ML-r2SCAN meta-GGA predicts that Pd$_3$Co$_2$Hf in P4/mmm, No. 123 has a rigidity modulus of 72 GPa.
ML-r2SCAN meta-GGA gives LiTlZr$_2$S$_4$ in R$\bar{3}$m, No. 166 a predicted E$_g$ of 0.00 eV.